# A fitted model's guesses for real and hypothetical materials (not calculations)

* a-Te₀.₆Sb₀.₃₄Ge₀.₀₆: ML-HSE06 (remark: a learned potential made the glass) estimated band gap excluding tail states 1.2 eV
* Mg₃CdCoO₆ in C2/c, neutral Cd vacancy defect, Cd-rich: ML-r2SCAN+U formation energy E_f 4.9 eV
* UMn₂CdO₆ in I4̄m2: ML-r2SCAN+U bulk elastic modulus 132 GPa
* stack with a mixed oxide of aluminum (50%) and titanium (50%) between amorphous SiO₂ and amorphous HfO₂: ML-r2SCAN (remark: a learned potential made the glass; this method failed a lab check; the HfO2 is largely crystalline) change in threshold voltage 0.08 V
* MgAl2Sb2Se4 in P63/m: ML-r2SCAN r2SCAN high-frequency relative permittivity 6.9
* CrRuF₈ in Pmmm: ML-r2SCAN+U bulk elastic modulus 29 GPa
* Si₂H in R3̄m, Si diffusion via vacancies, path: the easiest: ML-r2SCAN+rVV10 on a learned potential's paths Em 0.6 eV
* HfNbNi₃₄Pt₇ in Fmm2: ML-r2SCAN bulk elastic modulus 219 GPa
* K₆Gd₃Sc₃Al₂S₁₅ in R3m: ML-r2SCAN modulus of elasticity in shear 26 GPa
* Ge24H22O12P4Rb2 in P-1: ML-r2SCAN+rVV10 electron effective mass m* 1.3 m_0
* Li(100)/MgTe(112̄0) junction: ML-r2SCAN+rVV10 (remark: this method failed a lab check) work of separation (WoS) 0.7 J/m²
* CsKMo₃O₁₀ in P1̄: ML-r2SCAN hole eff. mass 15 m_0